Machine-learning estimates, not calculations

With estimated r2SCAN+rVV10, we obtain for Fe(110) grown on Ta2O5(100) (remark: this method failed a lab check: work of separation) a separation work of 1.73 J m-2.
Calculations on the Hf(0001)/AlPO4(10−12) (berlinite structure) interface with estimated r2SCAN+rVV10 (remark: this method failed a lab check: a work of adhesion's change between two substrates) yield an ideal work of separation (W_sep) of 1.92 J m-2.
With estimated r2SCAN+rVV10, we obtain for P-3m1 MgBr2(0001) on R3m GeTe(11-20) a separation work of 0.2 J m-2.
With estimated r2SCAN+rVV10, we obtain for Pmmn RuB2(001) on P63mc MgTe(10-10) (remark: this method failed a lab check: work of separation) a separation work of 1.65 J m-2.
With estimated r2SCAN+rVV10, we obtain for AgAlS2(101) grown on TlInSe2(211) a separation work of 0.72 J m-2.
With estimated r2SCAN+rVV10, we obtain for P42/mnm IrO2(100) on R-3m Bi(01-15) a separation work of 1.48 J m-2.
Calculations on Ti2AlN(0001) grown on RbTmO2(10-14) with estimated r2SCAN+rVV10 (remark: this method failed a lab check: work of separation) yield a separation work of 1.82 J m-2.
Calculations on SiTe2(0001) grown on Mo5Si3(110) with estimated r2SCAN+rVV10 yield a separation work of 2.69 J m-2.
With estimated r2SCAN+rVV10, we obtain for TmMg(100) grown on Zr(10-11) a separation work of 2.57 J m-2.
With estimated r2SCAN+rVV10, we obtain for Al(111) grown on Cs2PtCl6(110) (remark: this method failed a lab check: work of separation) a separation work of 0.38 J m-2.
Calculations on TiRu(100) grown on Nb2Se3(10-1) with estimated r2SCAN+rVV10 yield a separation work of 2.49 J m-2.
With estimated r2SCAN+rVV10, we obtain for YAg(110) grown on β-W(100) a separation work of 3.52 J m-2.